compound; space group; method; product of resistivity and mean free path [×10⁻¹⁶ Ω m²]
Hf8NbAlZn10; P4/mmm; ML-r2SCAN meta-GGA; 38.1
Fe7CuPd2Rh15; P4mm, No. 99; ML-r2SCAN meta-GGA; 11.5
SrPd2B2C; Amm2, No. 38; ML-r2SCAN meta-GGA; 24.4
Ba2AlNi2Ir3Au2; R3m, No. 160; ML-r2SCAN meta-GGA; 29.4
CoRuP; P4/nmm, No. 129; ML-r2SCAN meta-GGA; 27.2
Ba6Ni3PdRh8; C2/m, No. 12; ML-r2SCAN meta-GGA; 28.2
PdAu5Sn2; Pbam, No. 55; ML-r2SCAN meta-GGA; 13.0
FeCaZn2Ga; Imm2, No. 44; ML-r2SCAN meta-GGA; 20.7